Estimated by a model fitted to DFT

## cubic diamond (carbon), complex of substitutional Ni and the Na interstitial ($\mathrm{Ni_{C}}$–$\mathrm{Na_{i}}$)
ML-predicted HSE06 results
remark: shallow levels aren't counted
charge-state transition level (0/-1) referenced to the VBM: 3.01 eV

## h-boron nitride, complex of Ga substituting for B and the C interstitial ($\mathrm{Ga_{B}}$–$\mathrm{C_{i}}$)
estimated HSE06 results
remark: shallow levels aren't counted
charge-state transition level (+2/+1) referenced to the VBM: 0.63 eV

## wurtzite aluminum nitride, complex of La substituting for Al and Y substituting for Al ($\mathrm{La_{Al}}$–$\mathrm{Y_{Al}}$)
ML-predicted HSE06 results
remark: shallow levels aren't counted
charge-state transition level (0/-1) referenced to the VBM: 5.57 eV

## zinc-blende gallium arsenide (space group #216), complex of K substituting for Ga and the Na interstitial ($\mathrm{K_{Ga}}$–$\mathrm{Na_{i}}$)
surrogate HSE06 results
remark: shallow levels aren't counted
charge-state transition level (+1/0) referenced to the VBM: 0.2 eV

## sapphire (alumina), complex of Ca substituting for Al and Li substituting for Al ($\mathrm{Ca_{Al}}$–$\mathrm{Li_{Al}}$)
ML-HSE06 results
remark: shallow levels aren't counted
charge-state transition level (-1/-2) referenced to the VBM: 2 eV

## 4H-SiC (space group P63mc), In on C's site next to N on C's site
estimated HSE06 results
remark: shallow levels aren't counted
charge-state transition level (+1/0) referenced to the VBM: 1.15 eV

## baddeleyite-type hafnium oxide, complex of As substituting for O and W substituting for Hf ($\mathrm{As_{O}}$–$\mathrm{W_{Hf}}$)
surrogate HSE06 results
remark: shallow levels aren't counted
charge-state transition level (-2/-3) referenced to the VBM: 5.58 eV

## C-type scandium oxide, complex of In substituting for Sc and the Na interstitial ($\mathrm{In_{Sc}}$–$\mathrm{Na_{i}}$)
surrogate HSE06 results
remark: shallow levels aren't counted
charge-state transition level (+1/-1) referenced to the VBM: 5.03 eV

## monoclinic ZrO2 (space group P21/c), As on Zr's site next to Fe on Zr's site
estimated HSE06 results
remark: shallow levels aren't counted
charge-state transition level (-1/-3) referenced to the VBM: 3.51 eV

## 2H-MoS2 (space group P63/mmc), Ag on Mo's site next to a vacancy of Mo
ML-estimated HSE06 results
remark: shallow levels aren't counted
charge-state transition level (-2/-3) referenced to the VBM: 1.24 eV

## ordered Hf$_{0.5}$Zr$_{0.5}$O$_2$ (space group #7), complex of Al substituting for Hf and Ta substituting for Zr ($\mathrm{Al_{Hf}}$–$\mathrm{Ta_{Zr}}$), ordered alloy structure
estimated HSE06 results
remark: shallow levels aren't counted
charge-state transition level (+2/+1) referenced to the VBM: 0.4 eV

## bixbyite yttrium oxide, complex of P substituting for O and the Ni interstitial ($\mathrm{P_{O}}$–$\mathrm{Ni_{i}}$)
ML-predicted HSE06 results
remark: shallow levels aren't counted
charge-state transition level (+6/+5) referenced to the VBM: 1.2 eV

## IGZO (InGaZnO$_4$) (space group #10), complex of Mn substituting for Zn and a Ga-site vacancy ($\mathrm{Mn_{Zn}}$–$\mathrm{V_{Ga}}$), ordered alloy structure
ML-HSE06 results
remark: shallow levels aren't counted
charge-state transition level (-2/-3) referenced to the VBM: 2.42 eV

## beta-gallium oxide (space group #12), complex of Cl substituting for O and Mo substituting for Ga ($\mathrm{Cl_{O}}$–$\mathrm{Mo_{Ga}}$)
ML-HSE06 results
remark: shallow levels aren't counted
charge-state transition level (+2/+1) referenced to the VBM: 2.57 eV

## hexagonal lanthanum oxide, complex of Sn substituting for La and the Ni interstitial ($\mathrm{Sn_{La}}$–$\mathrm{Ni_{i}}$)
ML-HSE06 results
remark: shallow levels aren't counted
charge-state transition level (+3/+2) referenced to the VBM: 2.15 eV

## wurtzite gallium nitride (space group #186), complex of Fe substituting for Ga and the Co interstitial ($\mathrm{Fe_{Ga}}$–$\mathrm{Co_{i}}$)
ML-HSE06 results
remark: shallow levels aren't counted
charge-state transition level (+2/+1) referenced to the VBM: 1.26 eV

## rutile GeO2 (space group P42/mnm), interstitial C next to interstitial Cr
ML-predicted HSE06 results
remark: shallow levels aren't counted
charge-state transition level (+3/+2) referenced to the VBM: 1.51 eV

## rock-salt magnesium oxide, complex of C substituting for O and the Co interstitial ($\mathrm{C_{O}}$–$\mathrm{Co_{i}}$)
ML-predicted HSE06 results
remark: shallow levels aren't counted
charge-state transition level (+2/+1) referenced to the VBM: 2.38 eV

## zinc-blende Si$_{0.5}$Ge$_{0.5}$, complex of the Mn interstitial and the O interstitial ($\mathrm{Mn_{i}}$–$\mathrm{O_{i}}$), ordered alloy structure
surrogate HSE06 results
remark: shallow levels aren't counted
charge-state transition level (+1/0) referenced to the VBM: 0.93 eV

## rutile TiO2 (space group P42/mnm), Ag on Ti's site next to interstitial F
estimated HSE06 results
remark: shallow levels aren't counted
charge-state transition level (-1/-2) referenced to the VBM: 0.83 eV